Machine-learning estimates, not calculations

Formula & Theory & Work of separation W$_{sep}$ [J/m^2] \\
\hline
P63/mmc Hf(10-11) on Fm-3m CoSi2(111) & ML-r2SCAN+rVV10 & 4.01 \\
cubic CoSi$_{2}$(111)/hexagonal Ta$_{4}$AlC$_{3}$(0001) interface & ML-r2SCAN+rVV10 & 4.38 \\